# ML estimates for materials that may not exist (not simulated directly)

Compound; Space group; Method; Remark; Predicted hydrostatic deformation potential of the gap (dE_g/dlnV) [eV]
Rb2Na3Be4Zn6F25; Fmmm, No. 69; ML-r²SCAN; -; -2.49
BaTb2CuO5; I4/mcm, No. 140; ML-r²SCAN; 4f levels left out; -0.10
SrSnO2; P21/c, No. 14; ML-r²SCAN; -; 2.39
GeS4; P1, No. 1; ML-r²SCAN+rVV10; -; 1.06
Be2(BO3)(NO3); C2, No. 5; ML-r²SCAN+rVV10; -; 0.04
Ba3ZnF6; P21/c; ML-r²SCAN; -; -0.82
Se2CoN2; C2/m; ML-r²SCAN; -; 0.33
C22H19NOSi; P1, No. 1; ML-r²SCAN+rVV10; -; 0.99
Li2FeVO4; I-4m2; ML-r²SCAN+U; -; 2.01
Ag2ZnScF7; Imma, No. 74; ML-r²SCAN+U; -; 1.95
PtSi10; P-1, No. 2; ML-r²SCAN+rVV10; -; 0.77
Pb8H6CdCl2N4; Cmcm; ML-r²SCAN+rVV10; -; 2.51